The (001) surface of Cs3La2AcSe6 in C2/m (from the bulk band edges) was studied in ML-DFT-HSE06, where its valence band maximum below the vacuum level equals 2.63 eV.

Within ML-r2SCAN+rVV10 with HSE06 band edges, rhombohedral alumina(0001) contacted by hexagonal ZrNi₃(10-10), coincidence cell 3 (remark: this method failed a lab check) is found to have a φ_Bn of 4.08 eV.

the ruthenium(0001)/1L-WS₂ contact was studied in ML-r2SCAN+rVV10 with HSE06 band edges (remark: this method failed a lab check), where its φ_Bn equals 0.78 eV.

Within ML-DFT-r2SCAN, Co and Sn on each other's sites in Co21Sn2As6 in P6mm (charge: 0) is found to have a defect formation energy E_form of a closely spaced antisite pair of 0.82 eV.